1. In0.625Al0.125Ga0.25As0.125P0.875/InxAl1−xAs (x = 0.5625), strained to Hg0.5Zn0.5S (001): ML-HSE06+SOC (remark: this method failed a lab check) ΔEv (In0.625Al0.125Ga0.25As0.125P0.875 relative to In0.5625Al0.4375As) -0.36 eV
2. GaAs0.125P0.4375Sb0.4375/AlxGa1−xAs (x = 0.4375), strained to MgS0.875Se0.125 (110): ML-HSE06+SOC (remark: this method failed a lab check) ΔEv (GaAs0.125P0.4375Sb0.4375 relative to Al0.4375Ga0.5625As) 0.59 eV
3. In0.4375Al0.5Ga0.0625As/In0.25Al0.75Sb on GaSb(001): ML-HSE06+SOC (remark: this method failed a lab check) ΔEv (In0.4375Al0.5Ga0.0625As relative to In0.25Al0.75Sb) -0.48 eV
4. AlSb/In0.125Al0.875Sb on GaSb(110): ML-HSE06+SOC (remark: this method failed a lab check) ΔEv (AlSb relative to In0.125Al0.875Sb) -0.11 eV
5. GaAs0.25Sb0.75/InAs0.3125P0.6875 on GaSb(001): ML-HSE06+SOC (remark: this method failed a lab check) ΔEv (GaAs0.25Sb0.75 relative to InAs0.3125P0.6875) 0.66 eV
6. In0.25Al0.25Ga0.5As/Ge, strained to InP (001): ML-HSE06+SOC (remark: this method failed a lab check) ΔEv (In0.25Al0.25Ga0.5As relative to Ge) -0.71 eV
7. HgxZn1−xS (x = 0.5)/HgxMg1−xS (x = 0.125), strained to ZnSe0.9375Te0.0625 (001): ML-HSE06+SOC (remark: this method failed a lab check) ΔEv (Hg0.5Zn0.5S relative to Hg0.125Mg0.875S) 0.87 eV
8. InxAl1−xSb (x = 0.25)/InxGa1−xP (x = 0.8125), strained to In0.375Al0.625As (001): ML-HSE06+SOC (remark: this method failed a lab check) ΔEv (In0.25Al0.75Sb relative to In0.8125Ga0.1875P) 1.14 eV
9. In0.25Ga0.75As0.4375P0.5625/In0.5Ga0.5As on In0.25Al0.75P(001): ML-HSE06+SOC (remark: this method failed a lab check) ΔEv (In0.25Ga0.75As0.4375P0.5625 relative to In0.5Ga0.5As) -0.44 eV
10. Al0.5Ga0.5As0.5625Sb0.4375/In0.75Al0.25P on GaAs(110): ML-HSE06+SOC (remark: this method failed a lab check) ΔEv (Al0.5Ga0.5As0.5625Sb0.4375 relative to In0.75Al0.25P) 0.86 eV
11. InxGa1−xAs (x = 0.4375)/Zn0.375Cd0.625Se0.625Te0.375, strained to Hg0.25Mg0.75Se (001): ML-HSE06+SOC (remark: this method failed a lab check) ΔEv (In0.4375Ga0.5625As relative to Zn0.375Cd0.625Se0.625Te0.375) 0.37 eV
12. AlAs/In0.1875Al0.25Ga0.5625As0.75Sb0.25, strained to GaP (001): ML-HSE06+SOC (remark: this method failed a lab check) ΔEv (AlAs relative to In0.1875Al0.25Ga0.5625As0.75Sb0.25) -0.96 eV
13. AlxGa1−xAs (x = 0.3125)/InxGa1−xP (x = 0.4375), strained to GaAs (001): ML-HSE06+SOC (remark: this method failed a lab check) ΔEv (Al0.3125Ga0.6875As relative to In0.4375Ga0.5625P) 0.29 eV
14. GaAs1−xPx (x = 0.1875)/In0.375Al0.3125Ga0.3125P, strained to GaAs (001): ML-HSE06+SOC (remark: this method failed a lab check) ΔEv (GaAs0.8125P0.1875 relative to In0.375Al0.3125Ga0.3125P) 0.57 eV
15. AlxGa1−xN (x = 0.1875)/MgxZn1−xO (x = 0.125), strained to ZnO (0001): ML-HSE06+SOC (remark: this method failed a lab check) ΔEv (Al0.1875Ga0.8125N relative to Mg0.125Zn0.875O) -0.02 eV
16. GaAs1−xPx (x = 0.25)/Al0.8125Ga0.1875As0.875P0.125, strained to ZnSe (001): ML-HSE06+SOC (remark: this method failed a lab check) ΔEv (GaAs0.75P0.25 relative to Al0.8125Ga0.1875As0.875P0.125) 0.44 eV
17. Si0.125Ge0.8125Sn0.0625/ZnxMg1−xSe (x = 0.9375), strained to GaAs (001): ML-HSE06+SOC (remark: this method failed a lab check) ΔEv (Si0.125Ge0.8125Sn0.0625 relative to Zn0.9375Mg0.0625Se) 1.60 eV
18. ZnxCd1−xSe (x = 0.375)/Zn0.625Cd0.375S0.5Te0.5, strained to ZnTe (001): ML-HSE06+SOC (remark: this method failed a lab check) ΔEv (Zn0.375Cd0.625Se relative to Zn0.625Cd0.375S0.5Te0.5) -0.37 eV
19. Hg0.3125Zn0.6875Se/In0.4375Ga0.5625As on InAs0.4375P0.5625(001): ML-HSE06+SOC (remark: this method failed a lab check) ΔEv (Hg0.3125Zn0.6875Se relative to In0.4375Ga0.5625As) -0.51 eV
20. InxGa1−xAs (x = 0.4375)/Si1−xGex (x = 0.8125), strained to Si (001): ML-HSE06+SOC (remark: this method failed a lab check) ΔEv (In0.4375Ga0.5625As relative to Si0.1875Ge0.8125) -0.21 eV
21. Al0.5Ga0.5As0.125Sb0.875/Hg0.0625Zn0.8125Cd0.125Te, strained to ZnTe (001): ML-HSE06+SOC (remark: this method failed a lab check) ΔEv (Al0.5Ga0.5As0.125Sb0.875 relative to Hg0.0625Zn0.8125Cd0.125Te) 0.39 eV
22. CdSe/MgS0.375Se0.4375Te0.1875, strained to CdSe (001): ML-HSE06+SOC (remark: this method failed a lab check) ΔEv (CdSe relative to MgS0.375Se0.4375Te0.1875) 0.29 eV
23. In0.3125Al0.6875N/In0.0625Ga0.9375N on GaN(0001): ML-HSE06+SOC (remark: this method failed a lab check) ΔEv (In0.3125Al0.6875N relative to In0.0625Ga0.9375N) -0.07 eV
24. In0.125Al0.4375Ga0.4375N/GaN, strained to GaN (10−10): ML-HSE06+SOC (remark: this method failed a lab check) ΔEv (In0.125Al0.4375Ga0.4375N relative to GaN) -0.17 eV
25. Cd0.5Mg0.5S0.5Se0.5/In0.625Ga0.375As0.125Sb0.875, strained to CdS (001): ML-HSE06+SOC (remark: this method failed a lab check) ΔEv (Cd0.5Mg0.5S0.5Se0.5 relative to In0.625Ga0.375As0.125Sb0.875) -2.35 eV
26. In0.8125Al0.1875As0.8125Sb0.1875/ZnTe, strained to InAs0.9375Sb0.0625 (110): ML-HSE06+SOC (remark: this method failed a lab check) ΔEv (In0.8125Al0.1875As0.8125Sb0.1875 relative to ZnTe) 0.23 eV
27. InAs/In0.1875Al0.8125As0.6875Sb0.3125, strained to Ge (110): ML-HSE06+SOC (remark: this method failed a lab check) ΔEv (InAs relative to In0.1875Al0.8125As0.6875Sb0.3125) 0.19 eV
28. In0.1875Ga0.8125As0.5625P0.4375/Zn0.4375Cd0.5625S0.6875Te0.3125, strained to In0.375Ga0.625As (001): ML-HSE06+SOC (remark: this method failed a lab check) ΔEv (In0.1875Ga0.8125As0.5625P0.4375 relative to Zn0.4375Cd0.5625S0.6875Te0.3125) 0.43 eV
29. In0.1875Al0.125Ga0.6875As0.625P0.375/Al0.5625Ga0.4375As0.75P0.25, strained to GaAs (001): ML-HSE06+SOC (remark: this method failed a lab check) ΔEv (In0.1875Al0.125Ga0.6875As0.625P0.375 relative to Al0.5625Ga0.4375As0.75P0.25) 0.20 eV
30. ZnxCd1−xTe (x = 0.625)/AlAs1−xSbx (x = 0.4375), strained to Al0.125Ga0.875Sb (110): ML-HSE06+SOC (remark: this method failed a lab check) ΔEv (Zn0.625Cd0.375Te relative to AlAs0.5625Sb0.4375) -0.09 eV
31. InP/In0.375Ga0.625As on GaAs(001): ML-HSE06+SOC (remark: this method failed a lab check) ΔEv (InP relative to In0.375Ga0.625As) -0.44 eV
32. In0.4375Ga0.5625As0.75P0.25/AlxGa1−xAs (x = 0.4375), strained to GaAs (110): ML-HSE06+SOC (remark: this method failed a lab check) ΔEv (In0.4375Ga0.5625As0.75P0.25 relative to Al0.4375Ga0.5625As) 0.31 eV